Estimates for ideal, clean interfaces

Y6WO12 (10-11) [R-3] with a BeO (11-20) [P63mc] overlayer
functional: ML-r2SCAN+rVV10
ideal work of separation (W_sep): 1.5 J/m²

TaMoN (001) [P4/nmm] with a LiGa (111) [Fd-3m] overlayer
functional: ML-r2SCAN+rVV10
ideal work of separation (W_sep): 1.3 J/m²

Sn (110) [I41/amd] with a NbC (100) [Fm-3m] overlayer
functional: ML-r2SCAN+rVV10
ideal work of separation (W_sep): 1.2 J/m²

I41/amd Mo2N(001) on Pm-3m HoMg(100)
functional: ML-r2SCAN+rVV10
ideal work of separation (W_sep): 3 J/m²

BaMoO3 (111) [Pm-3m] with a Pd (111) [Fm-3m] overlayer
functional: ML-r2SCAN+rVV10
ideal work of separation (W_sep): 3.7 J/m²

Fm-3m ErAs(100) on Pnma Ru4Si3(001)
functional: ML-r2SCAN+rVV10
ideal work of separation (W_sep): 2.3 J/m²

ZnS (110) [F-43m] with a V3B2 (100) [P4/mbm] overlayer
functional: ML-r2SCAN+rVV10
remark: this method failed a lab check: work of separation
ideal work of separation (W_sep): 2.3 J/m²

TiNiSn (110) [F-43m] with a RbHoSe2 (10-14) [R-3m] overlayer
functional: ML-r2SCAN+rVV10
ideal work of separation (W_sep): 1.1 J/m²

SiO2 (110) (rutile type) covered by Pb (111)
functional: ML-r2SCAN+rVV10
remark: this method failed a lab check: a work of adhesion's change between two substrates
separation work: 0.5 J/m²

Ti-ended 211 MAX-structured Ti2SnC (0001) covered by Pt (111)
functional: ML-r2SCAN+rVV10
remark: this method has passed no lab check, and failed one on pairs that react
separation work: 6.1 J/m²

Pm-3m SrTl(100) on P-3m1 Ba3MgNb2O9(01-11)
functional: ML-r2SCAN+rVV10
remark: this method failed a lab check: work of separation
ideal work of separation (W_sep): 2.4 J/m²

Pm-3m ZrIr3(110) on Cmc21 Ca3Ti2O7(100)
functional: ML-r2SCAN+rVV10
remark: this method failed a lab check: work of separation
ideal work of separation (W_sep): 1.4 J/m²

Fm-3m HfN(100) on I41/amd YSi2(001)
functional: ML-r2SCAN+rVV10
ideal work of separation (W_sep): 2 J/m²

BiO2 (100) [C2/c] with a CaI2 (0001) [P-3m1] overlayer
functional: ML-r2SCAN+rVV10
ideal work of separation (W_sep): 0.2 J/m²

NbP (101) [I41md] with a W (100) [Im-3m] overlayer
functional: ML-r2SCAN+rVV10
ideal work of separation (W_sep): 5.1 J/m²

YScO3 (110) [Pnma] with a Ge2ON2 (110) [Cmc21] overlayer
functional: ML-r2SCAN+rVV10
ideal work of separation (W_sep): 2.2 J/m²

Ca2Ge (100) [Pnma] with a Ti3InN (100) [Pm-3m] overlayer
functional: ML-r2SCAN+rVV10
remark: this method failed a lab check: work of separation
ideal work of separation (W_sep): 2.1 J/m²

P213 RuSi(100) on P-3m1 Ho2O2Se(0001)
functional: ML-r2SCAN+rVV10
ideal work of separation (W_sep): 1.4 J/m²

Sb2TeSe2 (0001) [R3m] with a PtSe2 (0001) [P-3m1] overlayer
functional: ML-r2SCAN+rVV10
remark: this method failed a lab check: work of separation
ideal work of separation (W_sep): 0.3 J/m²

P6/mmm YB2(11-20) on Pm-3m KMgF3(100)
functional: ML-r2SCAN+rVV10
remark: this method failed a lab check: work of separation
ideal work of separation (W_sep): 1.3 J/m²

ScB12 (100) [Fm-3m] with a TiGa3 (112) [I4/mmm] overlayer
functional: ML-r2SCAN+rVV10
ideal work of separation (W_sep): 3.2 J/m²

BaMg2Sb2 (10-11) [P-3m1] with a ScAlO3 (110) [Pnma] overlayer
functional: ML-r2SCAN+rVV10
ideal work of separation (W_sep): 1.1 J/m²

Ag2SO4 (111) [Fddd] with a Pd (110) [Fm-3m] overlayer
functional: ML-r2SCAN+rVV10
remark: this method failed a lab check: work of separation
ideal work of separation (W_sep): 1.6 J/m²

TlBr (100) [Pm-3m] with a NdS2 (100) [P21/c] overlayer
functional: ML-r2SCAN+rVV10
ideal work of separation (W_sep): 0.4 J/m²

AgAlTe2 (101) [I-42d] with a GaSb (110) [F-43m] overlayer
functional: ML-r2SCAN+rVV10
ideal work of separation (W_sep): 0.6 J/m²

W(110) on YAlO3(100) (orthorhombic perovskite structure)
functional: ML-r2SCAN+rVV10
remark: this method failed a lab check: a work of adhesion's change between two substrates
separation work: 1.8 J/m²

NaF (100) [Fm-3m] with a Hf3Te2 (001) [I4/mmm] overlayer
functional: ML-r2SCAN+rVV10
remark: this method failed a lab check: work of separation
ideal work of separation (W_sep): 0.2 J/m²

Pm-3m Pd3Sn(100) on Cmcm ZrSi2(010)
functional: ML-r2SCAN+rVV10
ideal work of separation (W_sep): 4.4 J/m²

rock salt-structured NaCl (110) covered by Ag (001)
functional: ML-r2SCAN+rVV10
remark: this method failed a lab check: a work of adhesion's change between two substrates
separation work: 0.5 J/m²

Fm-3m Ca(111) on Fd-3m Ge(100)
functional: ML-r2SCAN+rVV10
remark: this method failed a lab check: work of separation
ideal work of separation (W_sep): 2.6 J/m²

Pbcn BiVO4(010) on R-3c Cr2O3(01-12)
functional: ML-r2SCAN+rVV10
ideal work of separation (W_sep): 1.8 J/m²

I41md NbP(101) on P63mc ZnO(10-10)
functional: ML-r2SCAN+rVV10
remark: this method failed a lab check: work of separation
ideal work of separation (W_sep): 1.5 J/m²